Estimates from a network trained on simulations for possibly hypothetical materials:

AgZnRhF₆ (space group P4₂nm) by ML-DFT-r2SCAN → predicted volume deformation potential of the band gap a_V 0.72 eV
K₂TlTaO₄ (space group I4̄2m) by ML-DFT-r2SCAN → in-plane (ab) hole effective mass 1.90 m0